Estimates, from a fitted model

Columns: ML-estimated enthalpy of formation ΔH_f [eV per atom]; ML-estimated shear modulus [gigapascals]; ML-estimated incompressibility [GPa]; ML-estimated Debye temperature [K]
NaRb3S2 -1.3 9 20.6 190
HLaS$_7$Sc$_4$ -2.1 39 77 360
indium thioiodide -0.67 11 18.8 150
triclinic Ba$_3$O$_{11}$W$_4$ (P1, triclinic) -2.6 76 154 390
AuGe$_3$ 0.04 28 88 220
Cd0.8Cu0.2H4AsO5.5 -1.2 20 44.0 350
Eu$_2$O$_7$Pt$_2$ -2.0 78 197 370
Cs$_2$F$_7$Nb -3.3 9 16.3 170
Ga$_4$Se$_7$Sr -1.0 20 40.4 230
orthorhombic Ca$_2$Co$_2$Se$_5$ (Pbcm, orthorhombic) -1.1 23 52 230
Ca$_4$Nb$_2$O$_{21}$Se$_6$ -2.0 27 48.0 330
Lu4ScNb3O15 -3.5 74 164 430
Cs$_3$F$_{18}$Fe$_5$ -2.7 24 39.8 300
CdC2Cl10 -0.59 4.6 9.2 160
Co$_2$Ga$_3$ -0.29 72 148 420
CdSeO4 -1.1 27 63 310
Br$_3$Hg$_4$I$_4$ -0.41 6.2 13.5 93
CrCO3 -1.9 76 125 650
BaH$_6$O$_7$S -1.6 12 31.3 300
Fe2(SO3)3 -1.5 26 41.0 390
cubic V$_2$Yb (Fd$\bar{3}$m, cubic) 0.03 28 87 210
N$_6$ORu$_2$Sr$_6$ -1.0 38 79 310
K2PtI4 -1.1 5.9 11.0 110
YbP4HO12 -2.6 32 49.9 410